All results below come from a machine-learned surrogate that estimates what the named method would give; none is a calculation or measurement. Some random noise has been added.

The short answer is that the ML-estimated HSE06 pair dissociation energy (energy needed to split the neutral pair into isolated neutral defects) for a single Hf atom replacing Sc as a nearest neighbour of a single vanadium interstitial in Sc2O3 is 0.0 eV.
The table lists the ML-estimated HSE06 pair binding energy (neutral charge states, negative if unbound) for S occupying one N site immediately neighbouring the Na-on-Si substitution in Si3N4 as 6.9 eV.
System: the first-neighbour pair formed by a single Ti atom replacing Al and one Te atom in place of a host O atom in Al2O3 (C2/m); functional: ML-estimated HSE06; neutral binding energy (referenced to the two isolated neutral defects, positive if pairing is favoured): -0.06 eV.
Question: For an extra Nb atom between lattice sites paired with substitutional Ba on the Mg site at nearest-neighbour distance in rock-salt MgO, what is the neutral-pair binding energy (positive when the pair is more stable than its separate neutral parts) in ML-estimated HSE06? Answer: about 1.87 eV.
